These calculated values have been blurred a little, so none is exact

θ-aluminium oxide, diffusion of the Zr_Al-V_Al complex, doubly negative / approximate DFT-r2SCAN / migration barrier E_m in the [0 1 0] direction 2.29 eV
zinc-blende gallium(III) antimonide, diffusion of interstitial Si, net charge 0 / approximate DFT-r2SCAN / barrier to long-range migration in three dimensions 0.84 eV